Rough figures, taken from calculations and perturbed at random.

Within approximate r2SCAN+rVV10 with HSE06 band edges, the conduction band offset (film relative to the substrate) for a CuScO2(10-10)/CuPN2(110) junction comes to 0.4 eV.
Method: approximate HSE06; property: barrier to migration along the (0 0 1) plane; structure: Ta hopping between interstitial positions in wurtzite BeO (No. 186, q=+2, unpaired electrons: 1); value: about 1.71 eV.
The value we adopt for the approximate r²SCAN rigid work of separation of Ta3Y/a-Al2O3 (remark: a learned potential made the glass) is 2.71 J/m2.
Approximate HSE06 puts the pair binding energy (energy cost of separating the pair) for neutral defects for a Sn dopant on a Ga site paired with a Zn-site vacancy in GaInO4Zn (No. 10, chemically ordered alloy) (remark: the host may rearrange around v_Zn(0)) at 2.5 eV.
With approximate r²SCAN, the grain boundary segregation energy per defect for a Σ5(310) grain boundary in Co with B in hole 1 and H in hole 2 and H in hole 3 and Si for its tight atom is about -0.72 eV.
In the case of a CeO2(110)/orthorhombic CaSnO3(100) junction, the conduction band offset (film relative to the substrate) from approximate r2SCAN+rVV10 with HSE06 band edges is 0.60 eV.
System: the In0.5Ga0.5As/InP(001) interface; functional: approximate r²SCAN; valence band offset (In0.5Ga0.5As relative to InP): about 0.34 eV.
The short answer is that the approximate HSE06 E_rel (P site, InP atomic layer 2, main interface site = 0) for Sb replacing As or P at the interface of In0.5Al0.5As grown on InP(001) (1.43×10¹⁴ cm⁻²) is -0.03 eV.
The entry for an YNi2(110)/Sb2Se3(100) Schottky contact (remark: this method failed a lab check: a barrier's change between two metals on one substrate) records the approximate r2SCAN+rVV10 with HSE06 band edges φBp as 0.93 eV.
If approximate r²SCAN is used for an Al dopant on a La site paired with a H interstitial defect in hexagonal La2O3, the resulting pair binding energy (energy cost of separating the pair) for Al_La[0] + H_i[−] -> (Al_La–H_i)[−] is about 0.78 eV.
We report the approximate HSE06+SOC conduction band offset (second layer relative to the first layer) for the In0.75Ga0.25As0.5Sb0.5/Al0.8125Ga0.1875Sb heterojunction on InAs(001) as 1.04 eV.
Checked the approximate HSE06 impurity energy at the interface relative to the Si interior for Sn substituting for Ge or Si at the Si/Si0.75Ge0.25(001) interface (1.66×10¹⁴ cm⁻²) (remark: the alloy is an ordered stand-in) and got about -0.11 eV.
Density functional theory with approximate r2SCAN+rVV10 with HSE06 band edges puts the valence band offset (bottom layer relative to the top layer) for AlOCl on PdS2 (remark: this method failed a lab check: barrier for holes) at about 2.26 eV.
For NiSb deposited on H-terminated diamond(111) (remark: this method failed its lab check), the approximate r2SCAN with HSE06 band edges φBp is -0.17 eV.
Evaluating the metastable (3−/4−) transition level below the conduction band for Ge on La's site next to Si on La's site in hexagonal La2O3 (P-3m1) (remark: some electrons of Ge_La–Si_La(-4) may be the host's own; Ge_La–Si_La(-4) may not be converged; the host may rearrange around Ge_La–Si_La(-4)) with approximate HSE06 gives about 1.32 eV.
Evaluating the interfacial work of separation for Ni(111)/MoN-terminated MoN(11−20) with approximate r2SCAN+rVV10 gives about 3.40 J/m2.
